* LaZn4 on Si(111): ML-r2SCAN with HSE06 band edges (remark: this method failed a lab check) electron Schottky barrier 0.4 eV
* a-SiO$_{2}$/a-HfO$_{2}$ interface with Y–Sm oxide interlayer (cation ratio 75:25): ML-r2SCAN (remark: a learned potential made the glass; this method failed a lab check; the HfO2 is largely crystalline) threshold voltage shift -0.42 V
* monoclinic HfTe$_{3}$ (001)/pyroxene-type BiGaO$_{3}$ (001) stack, lattice match 3: ML-r2SCAN+rVV10 with HSE06 band edges (remark: this method failed a lab check) electron Schottky barrier 0.8 eV
* mercury cadmium telluride (HgCd$_{3}$Te$_{4}$) (space group I$\bar{4}$2m), (001) face: ML-r2SCAN+rVV10 surface energy σ 0.4 J/m2
* Al$_{2}$Ba$_{15}$N$_{24}$Si$_{9}$ (space group P2$_{1}$2$_{1}$2$_{1}$): ML-G0W0 with spin-orbit coupling predicted bandgap energy 3.4 eV
* MgSe/GaAs0.875Sb0.125 on GaAs0.1875Sb0.8125(001): ML-HSE06+SOC (remark: this method failed a lab check) CBO (GaAs$_{0.875}$Sb$_{0.125}$ relative to MgSe) -0.9 eV
* CuHf$_{6}$Pd$_{6}$Sb$_{3}$Zn$_{2}$ (space group I$\bar{4}$2d), V$_{\mathrm{Hf}}$, in the growth limit that most favours this defect: ML-r2SCAN with HSE06 band edges (remark: further charges may be stable) formation energy for E$_{F}$ in the middle of the band gap 2.3 eV
* CsDyF4 (space group P3), temperature: 300: ML-r2SCAN directionally averaged lattice thermal conductivity κ$_{l}$ at 300 K for a monoisotopic composition (Peierls–Boltzmann equation, r2SCAN) 1.5 W/m-K
* barium cadmium oxide (Ba$_{3}$CdO$_{4}$) (space group R$\bar{3}$): ML-r2SCAN+U average linear thermal expansion coefficient at 300 K 13 ×10⁻⁶ K⁻¹
* Er5Si3 on F-terminated diamond(110): ML-r2SCAN with HSE06 band edges (remark: this method failed a lab check; 4f levels left out) electron Schottky barrier 0.8 eV
* Er(OH)Se (space group Pnma), O vacancy: ML-HSE06 (remark: further charges may be stable; 4f levels left out) acceptor level (0/−1) above E$_{v}$ 3.0 eV
* GaITe (space group Pnma): ML-r2SCAN m$_{h}$* 0.9 m0